Estimated by a model fitted to DFT

Cu2O (space group Pn-3m), S migration by the interstitial mechanism, cuprite, charge -2
functional: ML-estimated DFT (r2SCAN)
migration barrier: 0.4 eV

zircon-type ZrSiO4, lanthanum interstitial migration, triply positive
functional: estimated DFT (r2SCAN)
migration barrier: 1.27 eV

W (space group Im-3m), Na migration by the vacancy mechanism, bcc, on W's site, paired with a vacancy of W
functional: ML-predicted DFT (r2SCAN)
migration barrier: 2.07 eV

GaN, lutetium dopant on a gallium site adjacent to a gallium vacancy defect
functional: ML-estimated hybrid DFT (HSE06)
association energy (neutral defects, positive means attraction): 0.48 eV

bulk 2H-WS2, zirconium interstitial migration, net charge 0
functional: estimated DFT (r2SCAN)
migration barrier: 1.63 eV

Al2O3 (space group R-3c), Ru migration by the interstitial mechanism, corundum, charge +3
functional: ML-estimated DFT (r2SCAN)
migration barrier: 4.09 eV

monoclinic HfO2 (space group P21/c), B on Hf's site next to W on Hf's site
functional: ML-hybrid DFT (HSE06)
remark: shallow levels aren't counted
double donor level (+2/+1) above Ev: 0.54 eV

Si, substitutional boron dopant adjacent to the lithium interstitial
functional: ML-hybrid DFT (HSE06)
association energy (B_Si^{-1} + Li_i^{+1} → (B_Si–Li_i)^{0}, positive means attraction): 0.34 eV

rutile SnO2 (space group P42/mnm), Hf on Sn's site next to In on Sn's site
functional: surrogate hybrid DFT (HSE06)
association energy (Hf_Sn^{0} + In_Sn^{0} → (Hf_Sn–In_Sn)^{0}, positive means attraction): 0.33 eV

AlN, carbon dopant on an aluminum site adjacent to a lithium dopant on an aluminum site
functional: ML-predicted hybrid DFT (HSE06)
association energy (n-type limit, EF = Ec, positive means attraction): -1.44 eV

bulk 2H-MoS2, vanadium interstitial migration, net charge 0
functional: ML-estimated DFT (r2SCAN)
migration barrier: 1.4 eV

cubic C (space group Fd-3m), substitutional beryllium dopant adjacent to a substitutional beryllium dopant
functional: ML-estimated hybrid DFT (HSE06)
remark: shallow levels aren't counted
double acceptor level (−1/−2) above Ev: 3.22 eV

ZnTe, gallium dopant on a zinc site adjacent to a tellurium vacancy defect
functional: estimated hybrid DFT (HSE06)
association energy (Ga_Zn^{+1} + Vac_Te^{0} → (Ga_Zn–Vac_Te)^{+1}, positive means attraction): 0.54 eV

4H-SiC, diffusion of carbon-site tungsten via carbon vacancies, doubly negative
functional: ML-estimated DFT (r2SCAN)
migration barrier: 3.94 eV

GaAs, tungsten interstitial migration, singly positive
functional: surrogate DFT (r2SCAN)
migration barrier: 1.11 eV

cubic BAs (space group F-43m), molybdenum dopant on a boron site adjacent to a nitrogen dopant on an arsenic site
functional: surrogate hybrid DFT (HSE06)
remark: shallow levels aren't counted
double donor level (+2/+1) above Ev: 0.41 eV